Surrogate-model predictions

| crystal | theory | remark | work of separation [J m-2] |
|---|---|---|---|
| P4̄m2 AlInP₂ (100) [zincblende (110)] with a Pna2₁ MgSiN₂ (010) overlayer | surrogate r2SCAN+rVV10 | - | 1.12 |
| P4/mmm TaRu (111) with a P2₁/m ZrTe₃ (001) overlayer | surrogate r2SCAN+rVV10 | - | 2.12 |
| Pbca PdS₂ (001) with a Fm3̄m Co₂FeAl (110) overlayer | surrogate r2SCAN+rVV10 | this method failed a lab check: work of separation | 1.61 |
| Fm3̄m NbN (100) with an I4₁/amd WB (112) overlayer | surrogate r2SCAN+rVV10 | - | 3.35 |
| Ir (111)–molybdenum disilicide-structured MoSi₂ (101) interface | surrogate r2SCAN+rVV10 | this method has passed no lab check, and failed one on pairs that react | 4.46 |
| Fm-3m Al(111) on P-6m2 WN(0001) | surrogate r2SCAN+rVV10 | - | 5.31 |
| TiAl (101)–C (111) (diamond type) interface | surrogate r2SCAN+rVV10 | this method failed its lab check | 2.19 |
| P63/mmc K3P(10-10) on Pnnm OsP2(010) | surrogate r2SCAN+rVV10 | - | 0.78 |
| R-3m PdCoO2(01-12) on Im-3m Ta(110) | surrogate r2SCAN+rVV10 | - | 4.3 |
| Ti (0001)–scheelite-structured LiYF₄ (101) interface | surrogate r2SCAN+rVV10 | this method failed a lab check: a work of adhesion's change between two substrates | 1.01 |
| Fd3̄m Fe₃O₄ (100) with a Fm3̄m Au (111) overlayer | surrogate r2SCAN+rVV10 | - | 1.59 |
| Pbcn CaNb₂O₆ (010) with a F4̄3m ZnS (110) overlayer | surrogate r2SCAN+rVV10 | - | 0.71 |